Machine-learning estimates, not calculations

{"compound": "silicon", "system": "silicon atom at an interstitial site beside platinum on the silicon site", "method": "ML-HSE06", "energy gain upon Pt_Si(-1) + Si_i(0) → Pt_Si–Si_i(-1) [eV]": 2.42}
{"compound": "hexagonal GaN", "system": "Mg_Ga-Na_i pair", "method": "ML-estimated HSE06", "binding energy of the complex formed via Mg_Ga(-1) + Na_i(+1) → Mg_Ga–Na_i(0) [eV]": 0.61}
{"compound": "monoclinic HfO2", "space_group": "P21/c", "system": "F on O's site next to interstitial Li", "method": "ML-HSE06", "neutral binding energy [eV]": 0.73}
{"compound": "molybdenite (MoS2)", "space_group": "P63/mmc", "system": "first-neighbour pair formed by a single Hf atom replacing Mo and the F_i defect", "method": "ML-HSE06", "binding energy when E_F lies at the valence band's top [eV]": 0.5}
{"compound": "cubic BN", "system": "complex of Zr at a B site and interstitial Cl", "method": "surrogate HSE06", "equilibrium binding energy at the valence band's top [eV]": -0.04}
{"compound": "wurtzite BeO", "system": "chlorine atom occupying an oxygen site paired with magnesium on the beryllium site", "method": "ML-HSE06", "association energy for Cl_O(-1) + Mg_Be(0) → Cl_O–Mg_Be(-1) [eV]": 1.79}
{"compound": "beta-Ga2O3", "space_group": "C2/m", "system": "nearest-neighbour configuration of the Ni interstitial and one Hf atom in place of a host Ga atom", "method": "ML-predicted HSE06", "binding energy (positive if they attract) (Hf_Ga(+1) + Ni_i(0) → Hf_Ga–Ni_i(+1)) [eV]": 0.05}
{"compound": "zinc-blende ZnS", "system": "1NN complex of an extra S atom between lattice sites with P substituting for S", "method": "surrogate HSE06", "energy lowering upon pairing, P_S(-1) + S_i(0) → P_S–S_i(-1) [eV]": 0.51}
{"compound": "α-quartz SiO2", "system": "K at an interstitial site with Ba on the Si sublattice as its nearest neighbour", "method": "ML-predicted HSE06", "binding energy (positive if they attract) (Ba_Si(-2) + K_i(+1) → Ba_Si–K_i(-1)) [eV]": 2.76}
{"compound": "β-Si3N4", "system": "Se on N's site next to Zr on Si's site", "method": "ML-predicted HSE06", "binding energy (positive if they attract) (Se_N(-1) + Zr_Si(-1) → Se_N–Zr_Si(-2)) [eV]": 0.65}
{"compound": "zinc-blende InP", "system": "Te atom occupying a P site next to a vacant P site", "method": "estimated HSE06", "complex binding energy, Te_P(+1) + v_P(-1) → Te_P–v_P(0) [eV]": 0.65}
{"compound": "bixbyite Y2O3", "system": "substitutional Al on the Y site in the first coordination shell of a single Mn atom replacing Y", "method": "estimated HSE06", "charge-neutral pair binding energy [eV]": 0.41}
{"compound": "HfZrO4", "space_group": "Pc", "system": "Lu on Hf's site next to Se on O's site, an ordered alloy", "method": "surrogate HSE06", "fixed-charge binding energy for Lu_Hf(+1) + Se_O(+6) → Lu_Hf–Se_O(+7) [eV]": 1.51}
{"compound": "CuAu-I ordered InGaAs2", "space_group": "P-4m2", "system": "O on As's site next to Sn on Ga's site, an ordered alloy", "method": "ML-predicted HSE06", "complex binding energy, O_As(+1) + Sn_Ga(+1) → O_As–Sn_Ga(+2) [eV]": -0.33}
{"compound": "monoclinic ZrO2", "system": "Nb on Zr's site next to P on O's site", "method": "surrogate HSE06", "energy gain upon Nb_Zr(0) + P_O(-1) → Nb_Zr–P_O(-1) [eV]": 0.43}
{"compound": "rhombohedral perovskite LaAlO3", "system": "V_Al vacancy beside In on the La site", "method": "ML-estimated HSE06", "complex binding energy for total charge -3 [eV]": 0.23}
{"compound": "C", "space_group": "Fd-3m", "system": "S_C-F_i pair", "method": "surrogate HSE06", "complex binding energy for total charge -1 [eV]": 1.03}
{"compound": "cubic GaAs", "system": "nearest-neighbor pair of silicon replacing an arsenic atom and indium substituting for gallium", "method": "ML-HSE06", "binding energy (positive if they attract) (In_Ga(0) + Si_As(-1) → In_Ga–Si_As(-1)) [eV]": -0.04}
{"compound": "w-AlN", "system": "interstitial Be as a nearest neighbour of the Li_Al substitutional defect", "method": "ML-predicted HSE06", "energy lowering upon pairing, Li_Al(-2) + Be_i(0) → Li_Al–Be_i(-2) [eV]": 0.63}
{"compound": "rutile GeO2", "system": "complex of the Sb_Ge substitutional defect and Y on the Ge sublattice at nearest-neighbour separation", "method": "ML-HSE06", "binding energy (positive if they attract) (Sb_Ge(+1) + Y_Ge(0) → Sb_Ge–Y_Ge(+1)) [eV]": 0.18}
{"compound": "α-Al2O3", "system": "Al_i-F_i complex", "method": "ML-HSE06", "fixed-charge binding energy (q = +3) [eV]": 0.48}
{"compound": "bixbyite In2O3", "system": "P on the O sublattice adjacent to Fe at a site normally held by In", "method": "ML-HSE06", "equilibrium binding energy at the conduction band's bottom [eV]": 0.43}
{"compound": "B1 MgO", "system": "Al_Mg-Zn_Mg pair", "method": "estimated HSE06", "charge-neutral pair binding energy [eV]": 0.72}
{"compound": "InGaZnO4", "space_group": "P2/m", "system": "Re_In substitutional defect next to a single F interstitial, an ordered alloy", "method": "estimated HSE06", "binding energy (positive if they attract) (Fermi level at mid-gap) [eV]": 1.22}
{"compound": "litharge-type SnO", "system": "extra Li atom between lattice sites adjacent to one O atom in place of a host Sn atom", "method": "estimated HSE06", "binding energy (positive if they attract) (O_Sn(0) + Li_i(+1) → O_Sn–Li_i(+1)) [eV]": 0.6}
{"compound": "germanium", "system": "extra Li atom between lattice sites as a nearest neighbour of Ca occupying one Ge site", "method": "ML-predicted HSE06", "energy released by the reaction Ca_Ge(0) + Li_i(+1) → Ca_Ge–Li_i(+1) [eV]": 0.47}
{"compound": "Si2N2O", "space_group": "Cmc21", "system": "Mg on Si's site next to a vacancy of Si", "method": "ML-HSE06", "reaction energy gain for Mg_Si(-2) + v_Si(-3) → Mg_Si–v_Si(-5) [eV]": -1.93}
{"compound": "zinc-blende GaP", "system": "W at a site normally held by Ga adjacent to substitutional Se on the P site", "method": "surrogate HSE06", "energy gain upon Se_P(+1) + W_Ga(-1) → Se_P–W_Ga(0) [eV]": 0.84}
{"compound": "4H-SiC", "system": "substitutional Mg on the Si site in the first coordination shell of interstitial F", "method": "ML-estimated HSE06", "binding energy for Mg_Si(0) + F_i(+1) → Mg_Si–F_i(+1) [eV]": 1.86}
{"compound": "rutile SnO2", "space_group": "P42/mnm", "system": "B on Sn's site next to Mg on Sn's site", "method": "ML-estimated HSE06", "defect-pair binding energy for B_Sn(-1) + Mg_Sn(-1) → B_Sn–Mg_Sn(-2) [eV]": 0.47}
{"compound": "B4 ZnO", "system": "Ge on Zn's site next to N on O's site", "method": "estimated HSE06", "defect-pair binding energy for Ge_Zn(+2) + N_O(-1) → Ge_Zn–N_O(+1) [eV]": 1.9}
{"compound": "cubic GaSb", "system": "N substituting for Sb immediately neighbouring Nb at a site normally held by Ga", "method": "estimated HSE06", "pair binding energy for a Fermi level at the conduction band's bottom [eV]": 0.4}